Within ML-r2SCAN with HSE06 band edges, Co on Cd's site in BeCdSi2P4 [I-4] (remark: further charges may be stable) is found to have an acceptor ionization energy (0/−1) of 1.41 eV.
A vacant iron site (VFe) in monoclinic MgFeTe2 [Cm, No. 8] was studied in ML-DFT-HSE06 (remark: further charges may be stable), where its acceptor ionization energy (0/−1) equals 0.65 eV.
A vacant fluorine site (VF) in monoclinic SrSc2F8 [C2/m, No. 12] was studied in ML-DFT-HSE06 (remark: further charges may be stable), where its acceptor ionization energy (0/−1) equals 7.95 eV.
A substitutional titanium impurity at the oxygen site (TiO) in trigonal lanthanum oxyselenide [P-3m1, No. 164] was studied in ML-r2SCAN with HSE06 band edges (remark: further charges may be stable), where its acceptor ionization energy (0/−1) equals 2.33 eV.
Within ML-r2SCAN+rVV10 with HSE06 band edges, a substitutional nitrogen impurity at the selenium site (NSe) in monoclinic RbBSe3 [P21/c, No. 14] (remark: further charges may be stable) is found to have an acceptor ionization energy (0/−1) of 0.89 eV.
A vacant rubidium site (VRb) in monoclinic Rb2Re3S6 [C2/c, No. 15] was studied in ML-DFT-HSE06 (remark: further charges may be stable), where its acceptor ionization energy (0/−1) equals 0.13 eV.
Within ML-DFT-HSE06, a substitutional nitrogen dopant (NS) in trigonal elemental sulfur [P3121, No. 152] (remark: further charges may be stable) is found to have an acceptor ionization energy (0/−1) of 1.26 eV.
Within ML-DFT-HSE06, a vacant arsenic site (VAs) in cubic gallium monoarsenide [F-43m, No. 216] (remark: further charges may be stable) is found to have an acceptor ionization energy (0/−1) of 0.95 eV.
Within ML-DFT-HSE06, a vacant tungsten site (VW) in trigonal MgGeWO6 [P-31c, No. 163] (remark: further charges may be stable) is found to have an acceptor ionization energy (0/−1) of 2.31 eV.
Within ML-r2SCAN with HSE06 band edges, In on N's site in Li8N2Se [I41md] (remark: further charges may be stable) is found to have an acceptor ionization energy (0/−1) of 2.45 eV.
Within ML-r2SCAN+rVV10 with HSE06 band edges, a vacant lanthanum site (VLa) in triclinic LaAsSe3S [P-1, No. 2] (remark: further charges may be stable) is found to have an acceptor ionization energy (0/−1) of 0.75 eV.
Within ML-r2SCAN with HSE06 band edges, a vacant potassium site (VK) in orthorhombic potassium metatitanate [Cmcm, No. 63] (remark: further charges may be stable) is found to have an acceptor ionization energy (0/−1) of 1.08 eV.
Within ML-DD-RSH-CAM, a hydrogen interstitial defect (H_i) in orthorhombic ordered MoSe0.5S1.5 [Imm2, No. 44] (remark: further charges may be stable) is found to have an acceptor ionization energy (0/−1) of 1.20 eV.
Al on Si's site in Bi2SiO5 [Cmc21] was studied in ML-r2SCAN with HSE06 band edges (remark: further charges may be stable), where its acceptor ionization energy (0/−1) equals 0.57 eV.
O vacancy in Li3NbO4 [C2/c] was studied in ML-DD-RSH-CAM (remark: further charges may be stable), where its acceptor ionization energy (0/−1) equals 5.89 eV.
Within ML-r2SCAN with HSE06 band edges, a substitutional potassium impurity at the tin site (KSn) in rhombohedral CaSnN2 [R-3m, No. 166] (remark: further charges may be stable) is found to have an acceptor ionization energy (0/−1) of 0.55 eV.
A vacant barium site (VBa) in tetragonal LiBaCuSnS4 [I-4, No. 82] was studied in ML-DFT-HSE06 (remark: further charges may be stable), where its acceptor ionization energy (0/−1) equals 0.23 eV.
A vacant strontium site (VSr) in trigonal CsSrGaF6 [P312, No. 149] was studied in ML-r2SCAN with HSE06 band edges (remark: further charges may be stable), where its acceptor ionization energy (0/−1) equals 2.45 eV.
Within ML-DFT-HSE06, a substitutional nitrogen impurity at the oxygen site (NO) in orthorhombic YScCl2O2 [I212121, No. 24] (remark: further charges may be stable) is found to have an acceptor ionization energy (0/−1) of 2.10 eV.
Within ML-DFT-HSE06, a vacant fluorine site (VF) in tetragonal BaCa2GaO4F [I4/mcm, No. 140] (remark: further charges may be stable) is found to have an acceptor ionization energy (0/−1) of 5.11 eV.
A substitutional nitrogen impurity at the oxygen site (NO) in monoclinic C16H6O8Pb2 [C2/m, No. 12] was studied in ML-DFT-HSE06 (remark: further charges may be stable), where its acceptor ionization energy (0/−1) equals 1.48 eV.
Within ML-DFT-HSE06, a substitutional fluorine impurity at the oxygen site (FO) in monoclinic La2Mo4O15 [P21/c, No. 14] (remark: further charges may be stable) is found to have an acceptor ionization energy (0/−1) of 4.73 eV.
Within ML-DD-RSH-CAM, antisite cesium on the niobium sublattice (CsNb) in orthorhombic CsNbN2 [Pbca, No. 61] (remark: further charges may be stable) is found to have an acceptor ionization energy (0/−1) of 1.77 eV.